Estimates, from a fitted model

Columns: ML-estimated band-gap energy [eV]; ML-estimated coefficient of thermal conductivity [W/(m K)]
Rb₂GeI₅.₈₃Br₀.₁₇ is 1.29, 0.395
Rb₂Br₄PdCl₂ is 1.59, 0.68
Sb₂S₀.₀₄Se₂.₉₆ is 1.15, 0.88
La0.52Ti1.48O2.28N0.66 is 0.65, 3.12
Tl₄SnSe₃ is 0.35, 0.51
Re₃P₇ is 0.61, 17.6
Al₀.₀₉Ga₀.₉₁As is 1.52, 13.3
Mn₂TeSe₀.₈S₀.₂ is 2.05, 1.61
Pr(ScTe₂)₃ is 0.41, 1.02
Cs₂MgTe₂ is 3.25, 0.66
Ga₂O₂.₉Te₀.₁ is 4.22, 7.0
InGaMg₂O₅ is 4.18, 10.8
BiOBr₀.₄₈I₀.₅₂ is 1.84, 0.88
Ba₄GaAgSe₆ is 2.31, 0.65
CdBi₀.₉₅Eu₀.₀₅ClO₂ is 3.09, 1.24
RbHfZrClO7 is 5.10, 1.61
Ba₂As₀.₇Bi₁.₃Se₅ is 1.02, 0.458
CdBiSe₂I₀.₈Br₀.₂ (No. 12) is 1.40, 0.469
TlAu2S4Cl (C2/m) is 1.62, 0.81
K₂PdBr₃.₉I₀.₁ is 1.74, 0.96
Rb₃Mg₆V₅S₂₀ is 1.66, 1.34
B(InS₂)₃ is 2.37, 1.10
CrSi₁.₉₂Pd₀.₀₈ (No. 180) is 0.38, 8.4
Sc₅AgS₈ is 1.89, 2.73